Machine-learning estimates, not calculations

formula; method; remark; result
R-3m Bi3Se4(0001) on Pm-3m NdB6(111); ML-estimated r2SCAN+rVV10; -; separation work 0.61 J/m2
NbRh₃ (100) [Pm-3m] on a W₂B (001) [I4/mcm] substrate; ML-estimated r2SCAN+rVV10; -; separation work 6.49 J/m2
NbAu₂ (10-11) [P6/mmm] on an ErAuSn (110) [F-43m] substrate; ML-estimated r2SCAN+rVV10; this method failed a lab check: work of separation; separation work 2.8 J/m2
Ti (0001) in contact with NiGe (210) (MnP structure); ML-estimated r2SCAN+rVV10; this method has passed no lab check, and failed one on pairs that react; ideal work of separation (W_sep) 3.77 J/m2
Y₃Ge₄ (001) [Cmcm] on a Sn (100) [I4₁/amd] substrate; ML-estimated r2SCAN+rVV10; -; separation work 1.39 J/m2
Fm-3m Ag(110) on P63/mmc AuSn(10-11); ML-estimated r2SCAN+rVV10; -; separation work 1.91 J/m2
P42/nmc ZrO2(001) on P63/mmc Sc2O2S(0001); ML-estimated r2SCAN+rVV10; -; separation work 1.21 J/m2
TaGe₂ (0001) [P6₂22] on a K₃As (0001) [P6₃/mmc] substrate; ML-estimated r2SCAN+rVV10; this method failed a lab check: work of separation; separation work 0.73 J/m2
TaN (10-11) [P-6m2] on a Sc₅Si₃ (10-10) [P6₃/mcm] substrate; ML-estimated r2SCAN+rVV10; -; separation work 3.7 J/m2
TiW (110) [Fd-3m] [bcc (110)] on a BP (110) [F-43m] substrate; ML-estimated r2SCAN+rVV10; this method failed a lab check: work of separation; separation work 4.52 J/m2
P63/mmc K3As(0001) on P-3m1 TiS2(0001); ML-estimated r2SCAN+rVV10; -; separation work 0.79 J/m2
HfB₂ (0001) [P6/mmm] on a ThN (100) [Fm-3m] substrate; ML-estimated r2SCAN+rVV10; -; separation work 3.73 J/m2
Na (100) [Im-3m] on an Y₂C (10-14) [R-3m] substrate; ML-estimated r2SCAN+rVV10; -; separation work 0.67 J/m2
TiSi (110) [Pnma] on a GeO₂ (01-11) [P3₁21] substrate; ML-estimated r2SCAN+rVV10; this method failed a lab check: work of separation; separation work 2.21 J/m2
Ga (111) [Cmce] on a CdSe (0001)A [P6₃mc] substrate; ML-estimated r2SCAN+rVV10; this method failed a lab check: work of separation; separation work 0.77 J/m2
InTe (111) [Fm-3m] on a Sr₂NBr (10-14) [R-3m] substrate; ML-estimated r2SCAN+rVV10; this method failed a lab check: work of separation; separation work 0.58 J/m2
RuGa₂ (001) [Fddd] on a GaAs (100) [F-43m] substrate; ML-estimated r2SCAN+rVV10; -; separation work 1.8 J/m2
Al (100) [Fm-3m] on a Cu₃AsS₄ (110) [Pmn2₁] substrate; ML-estimated r2SCAN+rVV10; this method failed a lab check: work of separation; separation work 1.36 J/m2
TaAs (001) [I4₁md] on a NiAl (110) [Pm-3m] substrate; ML-estimated r2SCAN+rVV10; -; separation work 4.14 J/m2
Pbam Ru5Si3(100) on P-421c Pd4S(100); ML-estimated r2SCAN+rVV10; -; separation work 3.91 J/m2
Nb₅N₆ (10-12) [P6₃/mcm] on a PbSb₂O₆ (10-11) [P-31m] substrate; ML-estimated r2SCAN+rVV10; this method failed a lab check: work of separation; separation work 2.59 J/m2
TiC (100) [Fm-3m] on a TiO (201) [C2/m] substrate; ML-estimated r2SCAN+rVV10; -; separation work 3.04 J/m2
Pm-3m TbMg(100) on Fm-3m Ca(110); ML-estimated r2SCAN+rVV10; -; separation work 1.48 J/m2
Re (0001) in contact with SnO (001) (litharge structure); ML-estimated r2SCAN+rVV10; this method failed a lab check: a work of adhesion's change between two substrates; ideal work of separation (W_sep) 1.62 J/m2
VB (001) [Cmcm] on a RuSb₂ (010) [Pnnm] substrate; ML-estimated r2SCAN+rVV10; this method failed a lab check: work of separation; separation work 2.7 J/m2
BeS (111)B [F-43m] on a KDyS₂ (0001) [R-3m] substrate; ML-estimated r2SCAN+rVV10; -; separation work 0.38 J/m2
Hf₂Si (211) [I4/mcm] on a ZrS₃ (001) [P2₁/m] substrate; ML-estimated r2SCAN+rVV10; this method failed a lab check: work of separation; separation work 2.31 J/m2
Pm-3m YZn(110) on Cmc21 Ca3Ti2O7(110); ML-estimated r2SCAN+rVV10; this method failed a lab check: work of separation; separation work 1.47 J/m2
C2/c Bi2Se3O10(100) on I41/amd TiO2(112); ML-estimated r2SCAN+rVV10; -; separation work 0.78 J/m2
Fm-3m Al(111) on P4mm BaTiO3(100); ML-estimated r2SCAN+rVV10; this method failed a lab check: work of separation; separation work 1.39 J/m2
R-3m CaCN2(01-12) on Fd-3m C(111); ML-estimated r2SCAN+rVV10; -; separation work 1.47 J/m2
MoB (001) [I4₁/amd] on a Co₂B (101) [I4/mcm] substrate; ML-estimated r2SCAN+rVV10; -; separation work 4.87 J/m2